ML estimates.

formula  symmetry  functional  CIE L*
SrTi2YS4  P2/m  ML-r²SCAN  69
GaPt3Nb2  P4/mmm  ML-r²SCAN  81
TiSb5  Cmmm  ML-r²SCAN  85
Ag3NaGe4O12  Im-3  ML-r²SCAN  53
SnIn4Pt3La2  P-4m2  ML-r²SCAN  78
PtIr7Rh2  P-1  ML-r²SCAN  90
Ba14TaSb7MoAu49  P2_1/m  ML-r²SCAN  77
CaTePdAu3F2  P4mm  ML-r²SCAN  67
Ag3MgGe7  P3m1  ML-r²SCAN  82
RuSr3Sb3  P6_3/mcm  ML-r²SCAN  70
ZnRuNi2Sc4  R-3m  ML-r²SCAN  70
Ba4YInTi5  P-6m2  ML-r²SCAN  77
NaZnBiSb  I4/mmm  ML-r²SCAN  70
MoWSrP2  I-4m2  ML-r²SCAN  71
Y6TePu3S2  C2/m  ML-r²SCAN  74
Pt2SiAs  P2_1/m  ML-r²SCAN  75